These calculated values have been blurred a little, so none is exact

Compound & System & Theory & Remark & Result \\
\hline
monoclinic HfO2 & lutetium at a hafnium site beside an aluminum atom occupying a hafnium site & approximate HSE06 & - & energy lowering upon pairing, Al_Hf(-1) + Lu_Hf(-1) → Al_Hf–Lu_Hf(-2) 0.08 eV \\
3C-SiC & one N atom in place of a host C atom immediately neighbouring the V_Si defect & approximate HSE06 & v_Si can rearrange into a lower defect & pair binding energy at total charge 0 1.82 eV \\